# Estimates from a network trained on simulations

When InRh₇ (space group Fm3̄m, #225) is calculated with ML-r2SCAN, from the Fermi surface, the directionally averaged Drude plasma energy is 7.2 eV.
When InGa₃S₅ (space group P2₁, #4) is calculated with ML-r2SCAN, the me* is 0.8 mₑ.
We ran ML-r2SCAN+rVV10 on amorphous Sn79Ge17Zr4 oxide (remark: a learned potential made the glass) and found that its density (d) is 6.2 g cm⁻³.
We ran ML-r2SCAN on a single gallium impurity atom in Hf (space group P6₃/mmc, #194) and found that its enthalpy of dissolution of the solute from its elemental form is -0.6 eV.
We ran ML-r2SCAN on PtSc₆N₄ (space group I4/mmm, #139) and found that its shear modulus μ is 100 GPa.
When a Pt₃Sn (111)/ZnO (112̄0) (wurtzite structure) stack is calculated with ML-r2SCAN+rVV10 with HSE06 band edges, the n-type Schottky barrier height is 0.4 eV.
We ran ML-r2SCAN+rVV10 on B₁₂H₁₀O₁₆Tb₂ (space group P1̄, #2) and found that its me* is 2.7 mₑ.
We ran ML-r2SCAN+rVV10 with HSE06 band edges on a SnO (001)/LiAlSi (110) junction and found that its valence band offset ΔEv (positive if lower in LiAlSi) is -0.2 eV.